Neural-network predictions for materials that may not exist (not simulated directly)

We ran ML-r²SCAN with HSE06 band edges on an OsB2/Si(111) stack (remark: this method failed a lab check) and found that its barrier height ΦBn is 0.6 eV.

When Al2MoO6 (Pmmn) is calculated with ML-r2SCAN, the predicted band gap is 1.9 eV.

When CaBaOsO6 (P-31c) is calculated with ML-r2SCAN, the hole effective mass is 4 m₀.

We ran ML-r2SCAN on Ca2Ni3PtGe4 (P-4m2) and found that its plasma frequency ωp is 4.8 eV.